compound  symmetry  system  theory  remark  result
tantalum molybdenum nitride (Ta₂MoN)  P2₁/m, No. 11  -  ML-DFT-r2SCAN  -  E_f -0.72 eV per atom
NaₓAg₁₋ₓNbO₃ (x = 0.5)/BaₓPb₁₋ₓTiO₃ (x = 0.5) heterostructure, strained to PrInO₃ (001)  -  -  an ML model of a dielectric-dependent hybrid with spin–orbit coupling  this method failed a lab check  conduction-band offset (Ba₀.₅Pb₀.₅TiO₃ minus Na₀.₅Ag₀.₅NbO₃) 0.20 eV
potassium aluminum oxide (K₅AlO₄)  Pca2₁, No. 29  temperature: 300  ML-DFT-r2SCAN  -  isotopically pure average lattice thermal conductivity at room temperature (r2SCAN, BTE) 0.98 W/m·K
Ba₁₂Li₃Te₁₀AsSe₅  P2₁3, No. 198  -  ML-DFT-HSE06  -  predicted band gap Eg 2.14 eV
bismuth yttrium oxide (Bi₂Y₄O₉)  Pbam, No. 55  nitrogen dopant on an oxygen site, in the growth that favours it most  ML-r2SCAN with HSE06 band edges  further charges may be stable  midgap formation energy 3.32 eV
C6As16  P63/m  -  ML-DFT-r2SCAN  -  electronic part of the relative permittivity at the r²SCAN level 9.4
AgMg(110) on SiO2(111) (α-cristobalite structure)  -  -  ML-r2SCAN+rVV10 with HSE06 band edges  -  Schottky barrier to the conduction band 3.45 eV
Ta-W-Pt compound Ta₄W₃Pt  Pmmm, No. 47  -  ML-DFT-r2SCAN  -  E_f -0.24 eV per atom
terbium aluminum telluride (Tb₆Al₂Te)  Fm3̄m, No. 225  -  ML-DFT-PBEsol  -  modulus of elasticity in shear 28.5 GPa
monolayer MoSSe (S side down) on IrTe2  -  -  ML-r2SCAN+rVV10  -  unrelaxed work of adhesion 0.32 J m⁻²
half-Heusler DyNiBi  -  tin dopant on a bismuth site, in the growth that favours it most  ML-r2SCAN with HSE06 band edges  further charges may be stable  midgap formation energy -0.28 eV
C₁₀H₈Ag₃BrN₂O₄S₂  C2/c, No. 15  -  ML-r2SCAN+rVV10  -  electron effective mass 3.8 mₑ
CaHfO₃/KNbₓSb₁₋ₓO₃ (x = 0.5) heterostructure, strained to Ba₀.₅Pb₀.₅TiO₃ (001)  -  -  an ML model of a dielectric-dependent hybrid with spin–orbit coupling  this method failed a lab check  conduction-band offset (KNb₀.₅Sb₀.₅O₃ minus CaHfO₃) -2.16 eV
Sr-Pd-Fe compound SrPd₄Fe  P6/mmm, No. 191  (112̄0) surface plane  ML-DFT-r2SCAN  -  WF 3.92 eV
RbLiHfTe3  P21/m  -  ML-DFT-r2SCAN  -  electronic part of the relative permittivity at the r²SCAN level 7.20
F in Ti at 600 K  -  -  ML-DFT-r2SCAN  -  ΔG_seg at grain boundaries -0.17 eV